These calculated values have been blurred a little, so none is exact.

With approximate HSE06 hybrid DFT, the impurity energy at the interface relative to the Si interior for Sb incorporated on Ge or Si sites at the boundary between the Si₀.₅Ge₀.₅ layer and the underlying Si(110) (1.19×10¹⁴ cm⁻²) (remark: the alloy is an ordered stand-in) is 0.05 eV.
Approximate HSE06 hybrid DFT puts the impurity segregation energy (interface minus bulk In₀.₂₅Ga₀.₇₅N) for interstitial Cu at the In₀.₂₅Ga₀.₇₅N/GaN(0001) interface (2.85×10¹⁴ cm⁻²) at 0.1 eV.
Evaluating the impurity segregation energy (interface minus bulk GaAs) for interstitial Cu at the AlAs/GaAs(001) interface (1.56×10¹⁴ cm⁻²) with approximate r2SCAN meta-GGA gives -0.14 eV.
For the impurity segregation energy (interface minus bulk In₀.₂₅Ga₀.₇₅N) for In₀.₂₅Ga₀.₇₅N on (0001) GaN with Se substitution for N at the interface (0.95×10¹⁴ cm⁻²), the approximate r2SCAN meta-GGA value is about -0.22 eV.
The approximate r2SCAN meta-GGA value of the impurity segregation energy (interface minus bulk AlAs) for substitutional Mg on the Al or Ga site at the AlAs/GaAs(001) heterointerface (1.56×10¹⁴ cm⁻²) is -0.12 eV.
If approximate r2SCAN meta-GGA is used for phosphorus substituted for germanium or silicon at the interface of Ge grown on Si(001) (1.69×10¹⁴ cm⁻²), the resulting impurity energy at the interface relative to the Si interior is 0.0 eV.
